Q: What does ML-r2SCAN meta-GGA give for NiCuSe$_2$ (P4$_2$/mmc)?
A: The estimated band gap is 0.00 eV.

Task: estimate the ML-r2SCAN meta-GGA result for HfNi$_4$ (Cmmm).
Answer: estimated band gap 0.00 eV

Q: What does ML-r2SCAN meta-GGA give for Mo$_2$Zn$_3$Al$_3$Sm$_3$O$_{15}$ (P$\bar{1}$) (remark: 4f levels left out)?
A: The estimated band gap is 1.58 eV.

Q: What does ML-r²SCAN+rVV10 give for C$_6$H$_{15}$AgF$_6$N$_3$P (P$\bar{1}$)?
A: The estimated band gap is 3.94 eV.

Q: What does ML-r2SCAN meta-GGA give for Sr3GaIrO7 (Cm)?
A: The estimated band gap is 0.00 eV.

Task: estimate the ML-r²SCAN+rVV10 result for W$_2$CsO$_6$F (C2).
Answer: estimated band gap 3.07 eV

Task: estimate the ML-DFT (PBEsol) result for CaAgZn5 (Pnma).
Answer: estimated band gap 0.00 eV

Q: What does ML-r2SCAN meta-GGA give for Sc$_4$GeAsTe$_2$ (P2/m)?
A: The estimated band gap is 0.00 eV.

Task: estimate the ML-r2SCAN meta-GGA result for SrAuAlO4 (Pm).
Answer: estimated band gap 1.88 eV

Task: estimate the ML-r2SCAN meta-GGA result for Mg$_5$Sr$_5$Li$_4$K$_6$H$_{30}$ (R$\bar{3}$m).
Answer: estimated band gap 3.04 eV

Q: What does ML-r2SCAN meta-GGA give for BaAu$_3$Pd$_3$ (Cm)?
A: The estimated band gap is 0.00 eV.

Q: What does ML-r²SCAN+U give for Cr$_2$ZnLa$_4$CaO$_{12}$ (P$\bar{1}$)?
A: The estimated band gap is 0.84 eV.